ML estimates for possibly hypothetical materials

[ML-HSE06 hybrid DFT] ReSbO2F8(021) surface [P21/c, monoclinic], from the bulk band edges: ionization potential = 11.46 eV
[ML-HSE06 hybrid DFT] Ge(BF4)2 [C2], (20-1) surface, from the bulk band edges: ionization potential = 9.96 eV
[ML-HSE06 hybrid DFT] Ca2Mg2TiCu2O11(001) surface [P-1, triclinic], from the bulk band edges: ionization potential = 6.95 eV
[ML-HSE06 hybrid DFT] MgF2 (magnesium fluoride) [Fm-3m, cubic], (331) surface, from the bulk band edges: ionization potential = 10.23 eV
[ML-r2SCAN meta-GGA] CaSc2O4 (calcium scandium oxide) [Imma, orthorhombic], (101) surface, from the bulk band edges: ionization potential = 3.58 eV
[ML-r2SCAN+rVV10] Y3FeAlS7 (yttrium iron aluminum sulfide) [P63, hexagonal], (0001) surface, from the bulk band edges: ionization potential = 5.15 eV
[ML-HSE06 hybrid DFT] PrSc3S6 (praseodymium scandium sulfide) [P21/m, monoclinic], (001) surface, from the bulk band edges (remark: 4f levels left out): ionization potential = 5.62 eV
[ML-HSE06 hybrid DFT] Rb2SrSnO4 [I-4], (114) surface, from the bulk band edges: ionization potential = 5.24 eV
[ML-r2SCAN+U] BaInVF6 (barium indium vanadium fluoride) [P3m1, trigonal], (10-12) surface, from the bulk band edges: ionization potential = 5.54 eV
[ML-HSE06 hybrid DFT] C8H11NS7(1-10) surface [P-1, triclinic], from the bulk band edges: ionization potential = 5.40 eV
[ML-r2SCAN meta-GGA] HgRe2O8 (mercury rhenium oxide) [P-3m1, trigonal], (01-13) surface, from the bulk band edges: ionization potential = 8.67 eV
[ML-HSE06 hybrid DFT] InGeO3(10-11) surface [P-31m, trigonal], from the bulk band edges: ionization potential = 7.10 eV
[ML-HSE06 hybrid DFT] ZrSeS(10-12) surface [P63mc, hexagonal], from the bulk band edges: ionization potential = 6.13 eV
[ML-r2SCAN+rVV10] BiSiSe3(10-14) surface [R-3, rhombohedral], from the bulk band edges: ionization potential = 5.36 eV
[ML-HSE06 hybrid DFT] Nb2WMo2O14 [C2/c], (001) surface, from the bulk band edges: ionization potential = 9.25 eV
[ML-HSE06 hybrid DFT] Ho3AlO6 [Cmc21], (110) surface, from the bulk band edges (remark: 4f levels left out): ionization potential = 6.19 eV